Formula  Symmetry  Method  Predicted VBM–CBM gap [eV]
Ra₄Mg₂Cd₂SbAs₃F₄  Cmm2  ML-r2SCAN meta-GGA  1.3